Machine-learning estimates, not calculations

Calculations on LaRh2(100)/tantalum phosphide (001) with surrogate r²SCAN+rVV10 yield an interfacial work of separation of 4.01 J/m2. Calculations on tin(100)/FeB-structured hafnium monosilicide (111) with surrogate r²SCAN+rVV10 (remark: this method has passed no lab check, and failed one on pairs that react) yield an interfacial work of separation of 1.62 J/m2. Calculations on trinickel boride (001)/Pd7Se4(110) with surrogate r²SCAN+rVV10 yield an interfacial work of separation of 3.37 J/m2. Calculations on copper(100)/MgSe2(100) with surrogate r²SCAN+rVV10 (remark: this method failed a lab check: work of separation) yield an interfacial work of separation of 1.34 J/m2. Calculations on silicon(110)/magnesium germanide (110) with surrogate r²SCAN+rVV10 yield an interfacial work of separation of 1.86 J/m2. With surrogate r²SCAN+rVV10, we obtain for palladium ditelluride (0001)/LaMg(110) an interfacial work of separation of 2.07 J/m2. Calculations on Fd-3m YIr2(110) on Fm-3m Pt(111) with surrogate r²SCAN+rVV10 yield an interfacial work of separation of 4.39 J/m2. Calculations on K(110) on BeO(10−10) (wurtzite structure) with surrogate r²SCAN+rVV10 (remark: this method failed a lab check: a work of adhesion's change between two substrates) yield an interfacial work of separation of 0.41 J/m2.